## Ca2Mg3I2F8 (P-62m)
ML-HSE06 hybrid DFT results
electronic permittivity: 2.78

## trigonal Rb3BiSO2 (No. 143)
ML-HSE06 hybrid DFT results
electronic permittivity: 3.10

## monoclinic K2In2Te3 (No. 12)
ML-r2SCAN and r2SCAN+rVV10 results
electronic permittivity: 6.25

## Pr2O3 (Iba2)
ML-r2SCAN meta-GGA results
electronic permittivity by r2SCAN: 4.11

## La2RuVO6 (P21/c)
ML-HSE06 hybrid DFT results
electronic permittivity: 6.51

## tetragonal Mn3BePb2O6 (No. 111)
ML-r2SCAN meta-GGA results
electronic permittivity by r2SCAN: 6.07

## KYTe4 (P4/nbm)
ML-r2SCAN+rVV10 and PBEsol results
electronic permittivity: 10.8

## orthorhombic BaVS3 (No. 62)
ML-HSE06 hybrid DFT results
electronic permittivity: 6.11

## NiPNO5 (Pmn21)
ML-r2SCAN and HSE06 results
electronic permittivity: 2.88

## rhombohedral Lu4In3Si4Sb3O23 (No. 166)
ML-r2SCAN meta-GGA results
electronic permittivity: 3.95

## monoclinic Cu(HTeO3)2 (No. 14)
ML-HSE06 hybrid DFT results
electronic permittivity: 3.62

## monoclinic MgSb2 (No. 14)
ML-r2SCAN meta-GGA results
electronic permittivity: 10.4

## orthorhombic La2InGaO6 (No. 62)
ML-r2SCAN meta-GGA results
electronic permittivity: 4.48

## rhombohedral Ge2Bi6Sb4Pb3S20 (No. 166)
ML-r2SCAN meta-GGA results
electronic permittivity: 13.2

## CsSiAsTe (P-1)
ML-r2SCAN meta-GGA results
electronic permittivity: 5.16

## MgCd2O3 (Cc)
ML-r2SCAN meta-GGA results
electronic permittivity: 4.41